Neither calculated nor measured, every value below is a machine-learned model's estimate of what the named method would find. Some random noise has been added.

Here the impurity-modified work of separation for an interface holding B at 0.15 monolayer coverage between Cu(001) and rock salt-type TiN(001) (remark: not checked against measurements) is given by surrogate r2SCAN as 1.7 J/m2.
Entry for Sc at an interstitial site at the interface of Si(111) with an overlayer of ZrGe (remark: an idealized interface): surrogate r2SCAN segregation energy (dopant energy at the best interface site minus that inside the semiconductor) = -1.32 eV.
Evaluating the binding energy of the added interstitial for a single Cr interstitial bound to a vacant site bordered by three Te in substitutional positions in Si (remark: all defects neutral) with surrogate HSE06 gives 1.2 eV.
Note on Al(111) bonded to B-ended aluminium diboride-type VB2(0001) with 9.7e14 atoms/cm² of F in between (remark: not checked against measurements): work of adhesion (energy per area to part the interface into relaxed surfaces, leaving the impurity where the energy is lower) with surrogate r2SCAN is 1.85 J/m2.
The surrogate r2SCAN prediction for the work of separation of Mg(0001) on YSi(010) (CrB structure) with 6.1 O atoms per square nanometre where the two meet (remark: not checked against measurements) is 1.4 J/m².
Using surrogate r2SCAN+rVV10, we find that the relaxed adhesion energy (work per area to split the interface, minimized over which surface keeps the impurity) for the Bi(0001)/TiSi(210) (FeB structure) interface with O impurities at 2.7e14 cm⁻² (remark: this method has passed no lab check, and failed one on pairs that react) is about 0.75 J/m2.
Applied to Sn(100) on AlF3(01-12) (rhombohedral trifluoride structure) with a sheet density of 1.4e15 P atoms per cm² trapped beneath the film (remark: not checked against measurements), surrogate r2SCAN gives the film-substrate work of separation (including relaxation, with the impurity remaining on the surface where it is more stable) as 0.12 J/m2.
For substitutional Zn on the Ge site as a nearest neighbour of substitutional Mg on the Ge site in germanium (remark: all defects neutral), the binding energy at the surrogate HSE06 level of theory is about 1.21 eV.
Based on surrogate r2SCAN, the relaxed separation work for a layer of Mo(110) on a substrate of TaN-ended ε-Fe2N-type Ta2N(10-11) with 9.9 H atoms per square nanometre sandwiched between them (remark: not checked against measurements) is estimated at 2.2 J/m².
Applied to an overlayer of V(110) on PbF2(111) (fluorite structure) with a sheet density of 1.1e15 O atoms per cm² at the buried interface (remark: this method failed a lab check: a work of adhesion's change between two substrates), surrogate r2SCAN+rVV10 gives the separation energy per unit area (after relaxation, impurity kept on the side that minimizes the energy) as about 0.9 J/m².
Within the surrogate r2SCAN approximation, the work of separation after relaxation for Li-ended γ-LiAlO2-type LiAlO2(101) covered first with S at 9.6 atoms per nm² and then with Pt(001) (remark: not checked against measurements) takes the value 0.3 J/m².
Q: What is the surrogate r2SCAN segregation energy (dopant energy at the best interface site minus that inside the semiconductor) for the Ni_i defect at the boundary between Ge(110) and a film of Ni3Ge (remark: an idealized interface)? A: -1.8 eV.
For reference, the surrogate HSE06 pair stabilization energy (energy saved by combining two neutral defects into a neutral complex) for an extra Zr atom between lattice sites adjacent to the Te-on-O substitution in Sc2O3 (Ia-3) is 1.1 eV.
We report the surrogate HSE06 association energy (energy released on pairing, with all species neutral) for Ge occupying one Al site and an interstitial Na atom side by side in zinc-blende AlAs as 0.16 eV.
The surrogate r2SCAN result for the segregation energy (final minus initial energy as the dopant leaves the semiconductor interior for the best interface site) of an extra Pt atom between lattice sites at the plane of contact between Nb and Si(110) (remark: an idealized interface) is -3.2 eV.
